Rough figures, taken from calculations and perturbed at random

We ran approximate HSE06 on a F_O substitution paired with a P_Ge substitution in alpha-quartz GeO2 (P3121) and found that its complex binding energy for total charge +2 is -0.58 eV. When a complex of Li at a Be site and a H atom at an interstitial site in wurtzite BeO is calculated with approximate HSE06, the binding energy (positive if they attract) (Fermi level at the conduction band's bottom) is -0.19 eV. When the Zn_Al substitutional defect paired with Si on the Al sublattice at nearest-neighbour distance in alpha-Al2O3 (R-3c) is calculated with approximate HSE06, the binding energy (Fermi level at mid-gap) is 0.46 eV. We ran approximate HSE06 on a single Ta atom replacing Hf as a nearest neighbour of S occupying one O site in monoclinic HfO2 (remark: some electrons of S_O–Ta_Hf(-2) may be the host's own; a level of S_O–Ta_Hf may be missing) and found that its -1/-2 ionization level above the VBM is 5.77 eV. We ran approximate r2SCAN on interstitial Ta diffusion in SnO (P4/nmm) (tetragonal, charge +2, unpaired electrons: 1) (remark: r2SCAN's barrier changed by +0.33 eV from the smaller supercell to the larger, so it may not be converged in the cell's size; In r2SCAN a form with the displaced host atom further from the guest, or the host further rearranged, lies up to 0.5 eV below the lowest compact form) and found that its migration enthalpy (within the (0 0 1) plane) is 2.27 eV. When migration of interstitial He in BN (P63/mmc) (hexagonal, charge 0) is calculated with approximate HSE06, the energy barrier for diffusion (excluding formation) (within the (0 0 1) plane) is 0.5 eV. We ran approximate HSE06 on a complex of a Li atom occupying a Zn site and S in place of one O atom in wurtzite ZnO (remark: Li_Zn–S_O(+5) can rearrange into a lower defect; Li_Zn–S_O(+5) may not be converged; a level of Li_Zn(0) may be missing; Li_Zn probably holds its hole too weakly here; the host may rearrange around S_O(+2)) and found that its pair binding energy (Li_Zn(0) + S_O(+2) + 3 h⁺ → Li_Zn–S_O(+5)) is 3.24 eV. When H at an interstitial site with the Al-on-Y substitution as its nearest neighbour in bixbyite Y2O3 is calculated with approximate HSE06, the binding energy (positive if they attract) (Al_Y(+1) + H_i(+1) → Al_Y–H_i(+2)) is 0.03 eV.